Machine-learning estimates, not calculations

ML-predicted HSE06 hybrid DFT gives Ag on Hf's site next to interstitial K in monoclinic HfO2 (P21/c) a binding energy of the complex for Ag$_{\mathrm{Hf}}^{0}$ + K$_{\mathrm{i}}^{+}$ → (Ag$_{\mathrm{Hf}}$–K$_{\mathrm{i}}$)$^{+}$ (positive = bound) of 0.66 eV.

ML-HSE06 hybrid DFT predicts that the complex formed by an O vacancy defect and interstitial Mn in theta-aluminium oxide has a binding energy of the complex for E$_F$ at the VBM (positive = bound) of -2.41 eV.

ML-predicted HSE06 hybrid DFT gives the complex formed by a Se-on-O substitution and interstitial Fe in alpha-quartz silicon(IV) oxide (P3$_2$21, No. 154) a binding energy of the complex for neutral pair from neutral constituents (positive = bound) of 0.4 eV.

ML-HSE06 hybrid DFT predicts that the complex formed by a substitutional Co impurity and a substitutional Ge impurity in cubic diamond (carbon) has a binding energy of the complex for Co$_{\mathrm{C}}^{2+}$ + Ge$_{\mathrm{C}}^{0}$ → (Co$_{\mathrm{C}}$–Ge$_{\mathrm{C}}$)$^{2+}$ (positive = bound) of -0.13 eV.

surrogate HSE06 hybrid DFT gives Cl on C's site next to interstitial Cu in 3C-SiC (F-43m) a binding energy of the complex for Cl$_{\mathrm{C}}^{+}$ + Cu$_{\mathrm{i}}^{-}$ → (Cl$_{\mathrm{C}}$–Cu$_{\mathrm{i}}$)$^{0}$ (positive = bound) of 1.41 eV.

estimated HSE06 hybrid DFT gives the complex formed by a substitutional Bi impurity and interstitial Cl in elemental silicon (Si) a binding energy of the complex for E$_F$ at the CBM (positive = bound) of 0.58 eV.

ML-estimated HSE06 hybrid DFT predicts that the complex formed by an As-on-Ga antisite defect and a Zr-on-Ga substitution in gallium monoarsenide (GaAs) has a binding energy of the complex for E$_F$ at midgap (positive = bound) of 0.06 eV.

estimated HSE06 hybrid DFT gives the complex formed by a Ge-on-In substitution and a Sc-on-In substitution in indium gallium zinc oxide (InGaZnO$_4$) (P2/m, No. 10) (ordered mixed crystal) a binding energy of the complex for Ge$_{\mathrm{In}}^{+}$ + Sc$_{\mathrm{In}}^{0}$ → (Ge$_{\mathrm{In}}$–Sc$_{\mathrm{In}}$)$^{+}$ (positive = bound) of 0.04 eV.

ML-predicted HSE06 hybrid DFT predicts that the complex formed by a Be-on-Zn substitution and a Mg-on-Zn substitution in zinc monoxide (ZnO) has a binding energy of the complex for neutral pair from neutral constituents (positive = bound) of -0.01 eV.

ML-HSE06 hybrid DFT gives Sn on Mo's site next to Zr on Mo's site in 2H-MoS2 (P63/mmc) a binding energy of the complex for neutral pair from neutral constituents (positive = bound) of 0.27 eV.

estimated HSE06 hybrid DFT gives the complex formed by a La-on-Sn substitution and an Y-on-Sn substitution in romarchite (tin(II) oxide) a binding energy of the complex for La$_{\mathrm{Sn}}^{-}$ + Y$_{\mathrm{Sn}}^{+}$ → (La$_{\mathrm{Sn}}$–Y$_{\mathrm{Sn}}$)$^{0}$ (positive = bound) of 0.3 eV.

ML-estimated HSE06 hybrid DFT gives the complex formed by a P-on-Y substitution and interstitial H in bixbyite yttrium(III) oxide a binding energy of the complex for P$_{\mathrm{Y}}^{2-}$ + H$_{\mathrm{i}}^{-}$ → (P$_{\mathrm{Y}}$–H$_{\mathrm{i}}$)$^{3-}$ (positive = bound) of 0.69 eV.